These calculated values have been blurred a little, so none is exact

We ran approximate HSE06 on La on Hf's site next to Si on Hf's site in HfO2 (Pca21) (remark: the host may rearrange around La_Hf–Si_Hf(+1)) and found that its association energy (La_Hf^{0} + Si_Hf^{+} ⇌ (La_Hf–Si_Hf)^{+}, isolated defects minus complex) is 0.87 eV.
We ran approximate HSE06 on the (Sr_La + N_O) complex in rhombohedral LaAlO3 (No. 167) and found that its association energy (neutral pair from neutral constituents, isolated defects minus complex) is 1.01 eV.
We ran approximate HSE06 on the (Li_Be + B_Be) complex in wurtzite BeO (No. 186) and found that its association energy (B_Be^{-} + Li_Be^{-} ⇌ (B_Be–Li_Be)^{2-}, isolated defects minus complex) is 0.1 eV.
When Co migration by the interstitial mechanism in WSe2 (P63/mmc) (bulk 2H, charge 0, unpaired electrons: 1) is calculated with approximate r2SCAN (remark: At the lowest form or the saddle a carrier is only weakly bound, and spreads over much of the supercell), the migration barrier within the (0 0 1) plane is 0.86 eV.
When the (V_Ga + Mg_Ga) complex in zinc-blende GaP is calculated with approximate HSE06 (remark: Mg_Ga–v_Ga(0) can rearrange into a lower defect; Mg_Ga–v_Ga can rearrange into a lower defect; v_Ga can rearrange into a lower defect), the association energy (neutral pair from neutral constituents, isolated defects minus complex) is 0.67 eV.
When the (Ge_Al + Ge_Al) complex in corundum (Al2O3) is calculated with approximate HSE06, the association energy (neutral pair from neutral constituents, isolated defects minus complex) is 1.02 eV.
We ran approximate r2SCAN on K migration by the interstitial mechanism in TiO2 (I41/amd) (anatase, charge +1) and found that its migration barrier for 3D diffusion is 0.65 eV.
When the (Si_Y + Hf_Y) complex in C-type Y2O3 is calculated with approximate HSE06 (remark: some electrons of Si_Y(-2) may be the host's own), the association energy (Fermi energy at the conduction band edge, isolated defects minus complex) is 0.65 eV.
When the (Li_Al + Li_Al) complex in wurtzite AlN (No. 186) is calculated with approximate HSE06 (remark: Li_Al–Li_Al(-4) may not be converged; Li_Al–Li_Al can rearrange into a lower defect), the association energy (Fermi energy at the conduction band edge, isolated defects minus complex) is -2.06 eV.
When the (V_Ga + Si_Ga) complex in zinc-blende GaAs (No. 216) is calculated with approximate HSE06, the charge-state transition level (−/2−) referenced to the VBM is 0.48 eV.
We ran approximate r2SCAN on interstitial cobalt (Co_i) diffusion in monoclinic Ga2O3 (No. 12) (β-phase, 1+ charge state, unpaired electrons: 2) and found that its migration energy barrier along the [0 1 0] direction is 0.37 eV.
When the (H_i + F_i) complex in α-quartz SiO2 is calculated with approximate HSE06, the charge-state transition level (0/2−) referenced to the VBM is 6.44 eV.
When the (V_P + C_P) complex in ZB InP is calculated with approximate HSE06, the association energy (neutral pair from neutral constituents, isolated defects minus complex) is 2.14 eV.
When a vacancy of O next to interstitial H in ZrSiO4 (I41/amd) is calculated with approximate HSE06 (remark: the atom fills the vacancy), the charge-state transition level (+/−) referenced to the VBM is 5.42 eV.
We ran approximate HSE06 on the (V_Zn + V_Zn) complex in zinc-blende ZnS (remark: v_Zn–v_Zn(-4) is lower with its parts further apart; v_Zn–v_Zn(-4) may not be converged; v_Zn–v_Zn can rearrange into a lower defect) and found that its charge-state transition level (3−/4−) under the CBM is 1.02 eV.
When the (V_Ga + Mg_Zn) complex in monoclinic InGaZnO4 (No. 10) (long-range-ordered alloy) is calculated with approximate HSE06 (remark: the host may rearrange around Mg_Zn–v_Ga(0)), the charge-state transition level (0/3−) referenced to the VBM is 1.55 eV.
We ran approximate HSE06 on the (N_C + Mg_Si) complex in 4H-SiC (No. 186) and found that its charge-state transition level (+/0) referenced to the VBM is 0.61 eV.
We ran approximate HSE06 on the (H_i + F_N) complex in wurtzite GaN (No. 186) and found that its association energy (F_N^{2+} + H_i^{+} ⇌ (F_N–H_i)^{3+}, isolated defects minus complex) is -0.89 eV.
We ran approximate HSE06 on the (H_i + N_O) complex in sinoite (Si2N2O) and found that its charge-state transition level (+/0) referenced to the VBM is 0.12 eV.
When the (V_Si + Ti_Hf) complex in tetragonal HfSiO4 (No. 141) is calculated with approximate HSE06 (remark: Ti_Hf–v_Si(-4) may not be converged; Ti_Hf–v_Si can rearrange into a lower defect; v_Si(-4) may not be converged; v_Si can rearrange into a lower defect), the association energy (Ti_Hf^{0} + V_Si^{4-} ⇌ (Ti_Hf–V_Si)^{4-}, isolated defects minus complex) is 1.45 eV.
We ran approximate HSE06 on the (F_i + Zn_In) complex in bixbyite In2O3 (remark: Zn_In–F_i(+1) can rearrange into a lower defect; Zn_In–F_i can rearrange into a lower defect; the host may rearrange around Zn_In(+1); F_i can rearrange into a lower defect) and found that its association energy (Zn_In^{+} + F_i^{0} ⇌ (Zn_In–F_i)^{+}, isolated defects minus complex) is -0.05 eV.
We ran approximate HSE06 on Ga on Ge's site next to Ga on Ge's site in diamond-cubic Ge (Fd-3m) (remark: Ga_Ge–Ga_Ge(0) may not be converged; Ga_Ge–Ga_Ge(-1) may not be converged) and found that its charge-state transition level (0/−) referenced to the VBM is 0.26 eV.
We ran approximate r2SCAN on interstitial aluminum (Al_i) diffusion in monoclinic HfZrO4 (No. 7) (ordered ferroelectric, 3+ charge state) and found that its migration energy barrier along the [1 0 0] direction is 2.3 eV.
When migration of the Y_La–V_La pair in trigonal La2O3 (No. 164) (hexagonal, 3- charge state) is calculated with approximate r2SCAN, the migration barrier within the (0 0 1) plane is 1.65 eV.
When Te on Si's site next to Zn on Si's site in diamond cubic Si (Fd-3m) is calculated with approximate HSE06, the association energy (neutral pair from neutral constituents, isolated defects minus complex) is 3.08 eV.
When interstitial tungsten (W_i) diffusion in cubic BN (No. 216) (zinc-blende, 2+ charge state) is calculated with approximate r2SCAN, the migration barrier for 3D diffusion is 2.14 eV.
When interstitial copper (Cu_i) diffusion in rhombohedral LiTaO3 (No. 161) (rhombohedral, 2+ charge state, unpaired electrons: 1) is calculated with approximate r2SCAN, the migration barrier within the (0 0 1) plane is 1.22 eV.
We ran approximate HSE06 on the (O_C + Mg_C) complex in diamond (C) and found that its association energy (Fermi energy at the conduction band edge, isolated defects minus complex) is 3.51 eV.
When the (Ti_Zr + C_O) complex in monoclinic ZrO2 is calculated with approximate HSE06 (remark: the host may rearrange around C_O–Ti_Zr(+6); C_O–Ti_Zr(+6) may not be converged), the charge-state transition level (6+/4+) referenced to the VBM is 1.95 eV.
When interstitial cobalt (Co_i) diffusion in tetragonal GeO2 (No. 136) (rutile, 2+ charge state, unpaired electrons: 1) is calculated with approximate HSE06 (remark: By the program's test, r2SCAN's top is a crossing of two electronic states, and not a smooth saddle; If the spin changes on the way, to 3 unpaired electrons, the barrier in r2SCAN could be as low as 0.66 eV; If the spin changes on the way, to 3 unpaired electrons, the barrier in HSE06 could be as low as 0.41 eV), the migration energy barrier along the [0 0 1] direction is 1.07 eV.
We ran approximate HSE06 on C on Si's site next to Ti on Si's site in beta-Si3N4 (P63/m) and found that its association energy (C_Si^{0} + Ti_Si^{-} ⇌ (C_Si–Ti_Si)^{-}, isolated defects minus complex) is 0.84 eV.
We ran approximate r2SCAN on interstitial tungsten (W_i) diffusion in cubic ZnSe (No. 216) (zinc-blende, 3+ charge state, unpaired electrons: 3) and found that its migration barrier for 3D diffusion is 1.52 eV.